At the ML-r²SCAN+rVV10 with HSE06 band edges level, a cubic Si(100)/cubic Sc2O3(100) junction shows a valence band offset ΔEv (positive if lower in Sc2O3) of 3.60 eV. According to ML-r²SCAN+rVV10 with HSE06 band edges, a rhombohedral RbLuS2(10-11)/α-Li2O(111) junction has a valence band offset ΔEv (positive if lower in Li2O) of -0.31 eV. At the ML-r²SCAN+rVV10 with HSE06 band edges level, a monoclinic HfS3(001)/tetragonal SnO(001) junction shows a valence band offset ΔEv (positive if lower in SnO) of -1.80 eV. According to ML-r²SCAN+rVV10 with HSE06 band edges, a monoclinic HfZrO4(001) [ferroelectric hafnia (100)]/orthorhombic KAuO2(011) junction has a valence band offset ΔEv (positive if lower in KAuO2) of -0.95 eV. According to ML-r²SCAN+rVV10 with HSE06 band edges, Pnnm FeP2(010) on R-3 CaSnF6(01-12) has a valence band offset ΔEv (positive if lower in CaSnF6) of 5.28 eV. According to ML-r²SCAN+rVV10 with HSE06 band edges, an orthorhombic MgB7(011)/monoclinic HfO2(10-1) junction has a valence band offset ΔEv (positive if lower in HfO2) of 2.83 eV. According to ML-r²SCAN+rVV10 with HSE06 band edges, a rhombohedral KLaO2(10-14)/antiferroelectric PbZrO3(100) junction, lattice match 3 has a valence band offset ΔEv (positive if lower in PbZrO3) of -0.50 eV. At the ML-r²SCAN+rVV10 with HSE06 band edges level, a tetragonal AlGaAs2(001) [zincblende (100)]/hexagonal ZnO(10-10) junction shows a valence band offset ΔEv (positive if lower in ZnO) of 1.95 eV. According to ML-r²SCAN+rVV10 with HSE06 band edges, a tetragonal Cu2ZnGeS4(001)/high-temperature BaGeO3(001) junction has a valence band offset ΔEv (positive if lower in BaGeO3) of 2.75 eV. At the ML-r²SCAN+rVV10 with HSE06 band edges level, a rhombohedral AlF3(10-14)/cubic BAs(110) junction shows a valence band offset ΔEv (positive if lower in BAs) of -7.06 eV. At the ML-r²SCAN+rVV10 with HSE06 band edges level, a cubic PbSe(110)/monoclinic CaTiSiO5(100) junction shows a valence band offset ΔEv (positive if lower in CaTiSiO5) of 3.69 eV. At the ML-r²SCAN+rVV10 with HSE06 band edges level, P-3m1 CaMg2N2(0001) on I4mm BaSrTi2O6(110) [perovskite (100)] shows a valence band offset ΔEv (positive if lower in BaSrTi2O6) of 1.91 eV. According to ML-r²SCAN+rVV10 with HSE06 band edges, a half-Heusler YNiSb(110)/cubic ZrO2(111) junction has a valence band offset ΔEv (positive if lower in ZrO2) of 3.94 eV. At the ML-r²SCAN+rVV10 with HSE06 band edges level, P21/c Ca3WO6(001) on Pmc21 InGaN2(100) [wurtzite (11-20)], fit 3 shows a valence band offset ΔEv (positive if lower in InGaN2) of -2.27 eV. At the ML-r²SCAN+rVV10 with HSE06 band edges level, Fm-3m MnS(100) on I-42m Cu2CdSiTe4(110) shows a valence band offset ΔEv (positive if lower in Cu2CdSiTe4) of -0.50 eV. According to ML-r²SCAN+rVV10 with HSE06 band edges, a cubic PbSe(110)/cuprite Cu2O(111) junction has a valence band offset ΔEv (positive if lower in Cu2O) of 0.31 eV. At the ML-r²SCAN+rVV10 with HSE06 band edges level, a B1 KF(100)/rhombohedral Ca2Pt3O8(0001) junction shows a valence band offset ΔEv (positive if lower in Ca2Pt3O8) of -3.67 eV. According to ML-r²SCAN+rVV10 with HSE06 band edges, a chalcopyrite MgGeP2(001)/orthorhombic Zn2SnO4(001) [spinel (100)] junction has a valence band offset ΔEv (positive if lower in Zn2SnO4) of 2.09 eV. According to ML-r²SCAN+rVV10 with HSE06 band edges, an orthorhombic PdS2(001)/orthorhombic InS(100) junction has a valence band offset ΔEv (positive if lower in InS) of 1.66 eV. According to ML-r²SCAN+rVV10 with HSE06 band edges, a cubic KMgF3(100)/hexagonal MoTe2(0001) junction has a valence band offset ΔEv (positive if lower in MoTe2) of -4.05 eV. At the ML-r²SCAN+rVV10 with HSE06 band edges level, a cubic Na2S(110)/trirutile ZnSb2O6(100) junction shows a valence band offset ΔEv (positive if lower in ZnSb2O6) of 1.45 eV. At the ML-r²SCAN+rVV10 with HSE06 band edges level, R-3m CaGa2As2(10-14) on P4/nmm ThOS(001) shows a valence band offset ΔEv (positive if lower in ThOS) of 2.70 eV. At the ML-r²SCAN+rVV10 with HSE06 band edges level, a half-Heusler ZrCoBi(110)/cubic CuCl(110) junction shows a valence band offset ΔEv (positive if lower in CuCl) of 0.66 eV. At the ML-r²SCAN+rVV10 with HSE06 band edges level, a trigonal Te(10-10)/4H SiC(0001)A junction shows a valence band offset ΔEv (positive if lower in SiC) of 1.80 eV.